# Machine-learning estimates for possibly hypothetical materials

In0.375Al0.625As0.25P0.75/Al0.6875Ga0.3125As on GaAs(001) by ML-HSE06+SOC (remark: this method failed a lab check) => valence-band edge of the first layer above that of the second layer -0.3 eV
Ni2Ge3Se8 [P1] by ML-r²SCAN+U => formation energy per atom -0.3 eV atom⁻¹
La4AsO4Br [P-1], (100) surface by ML-r²SCAN+D4 => γ_surf 0.7 J m⁻²
orthorhombic Hf2AgAuSe5 [No. 25] by ML-DFT-r2SCAN => predicted E_gap 0.5 eV
Ba4AsNTe [Cmcm] by ML-r²SCAN and r²SCAN+rVV10 => static relative permittivity 37
1L PtTe2 supported on W(110) by ML-r²SCAN+rVV10 => unrelaxed interfacial cleavage energy 2.0 J m⁻²
a-Te0.65Zr0.35O2 by ML-DFT-r2SCAN (remark: a learned potential made the glass) => zero-frequency dielectric constant 19
TaC(100)/MnPS3(001) interface by ML-r²SCAN+rVV10 (remark: this method failed a lab check) => work of separation 0.6 J m⁻²
tetragonal ordered BaIn3.5Ga0.5 [No. 115] by ML-DFT-PBEsol => room-temperature resistivity 31 micro-ohm cm
orthorhombic Au5Bi [No. 65] by ML-DFT-r2SCAN => bulk modulus K 116 GPa
cubic BaSe2 [No. 199] by ML-DFT-r2SCAN => hole effective mass 2.2 mₑ
a-In0.25Si0.36Sb0.05Se0.34 by ML-r²SCAN with HSE06's shift (remark: a learned potential made the glass; this method failed a lab check) => predicted Tauc bandgap E_g 0.8 eV
monoclinic DyP5 [No. 11] by ML-DFT-HSE06 (remark: 4f levels left out) => predicted E_gap 0.6 eV
orthorhombic Sc3AuTe [No. 63] by ML-DFT-r2SCAN => room-temperature resistivity 81 micro-ohm cm
W3Cd on amorphous HfO2 by ML-DFT-r2SCAN (remark: a learned potential made the glass; this method failed a lab check) => effective work function of the metal on the dielectric 3.8 eV
Sr4PbRuO8 [Cmmm] by ML-r²SCAN+U and HSE06 => static relative permittivity 23
tetragonal BaCdSiTe4 [No. 125] by ML-r²SCAN+rVV10 => hole effective mass 0.7 mₑ
Mg(10-11)/Lu2O3(110) stack by ML-r²SCAN+rVV10 with HSE06 band edges (remark: this method failed a lab check) => electron Schottky barrier 1.2 eV
Ra2CdSe3 [Pnma] by ML-DFT-r2SCAN => clamped-ion permittivity ε_∞ computed with the r2SCAN functional 5.5
rhombohedral Sc2GeI2 [No. 166] by ML-r²SCAN+rVV10 => formation energy per atom -1.3 eV atom⁻¹
InGaAs2/Ga0.6Hf0.4O1.7 interface by ML-r²SCAN with hybrid band edges (remark: a learned potential made the glass; this method failed a lab check) => conduction band offset (CBO, barrier for electrons) 1.7 eV
orthorhombic Na3La2(BO3)3 [No. 38] by ML-DFT-r2SCAN => average electron effective mass 0.7 mₑ
tetragonal KScF6 [No. 132] by ML-DFT-r2SCAN => bulk modulus K 25 GPa
rhombohedral AgYbO2 [No. 166], vacancy-mediated Ag self-diffusion, ion charge: 1, path: the easiest by ML-r²SCAN on a learned potential's paths => migration barrier E_m 0.6 eV